{"compound": "PdIn6Bi2O8", "space_group": "Fm-3m", "method": "ML-r2SCAN meta-GGA", "first-moment Debye temperature [K]": 478}
{"compound": "KMnO4", "space_group": "Pnma", "method": "ML-r2SCAN meta-GGA", "first-moment Debye temperature [K]": 726}
{"compound": "CaMg2Ge", "space_group": "Pnma", "method": "ML-r2SCAN meta-GGA", "first-moment Debye temperature [K]": 324}
{"compound": "MgCN2", "space_group": "C2221", "method": "ML-r2SCAN meta-GGA", "first-moment Debye temperature [K]": 1145}
{"compound": "TlVW2O8", "space_group": "P-3m1", "method": "ML-r²SCAN+U", "first-moment Debye temperature [K]": 680}
{"compound": "Gd2O2Se", "space_group": "P-3m1", "method": "ML-r2SCAN meta-GGA", "first-moment Debye temperature [K]": 456}
{"compound": "TiSb", "space_group": "P63/mmc", "method": "ML-r2SCAN meta-GGA", "first-moment Debye temperature [K]": 318}
{"compound": "Sm2Lu2Mg5Au2O12", "space_group": "P-1", "method": "ML-r2SCAN meta-GGA", "first-moment Debye temperature [K]": 620}